compound  functional  unrelaxed work of separation [J/m²]
monolayer α-In2Se3 (octahedral In down) on NbS2  ML-r2SCAN+rVV10  0.27
lead(111) contact to monolayer MoSSe (S side down)  ML-r2SCAN+rVV10  0.46
monolayer α-In2Se3 (octahedral In down) on Al(110)  ML-r2SCAN+rVV10  1.70
monolayer InSe on Pt3Sn(111)  ML-r2SCAN+rVV10  0.57
gold(110) contact to monolayer bismuth oxychloride  ML-r2SCAN+rVV10  0.44
1T-TaS₂ contact to monolayer gallium selenide  ML-r2SCAN+rVV10  0.27
titanium carbide (100) contact to monolayer hafnium diselenide  ML-r2SCAN+rVV10  0.48
monolayer h-BN on NbSe2  ML-r2SCAN+rVV10  0.27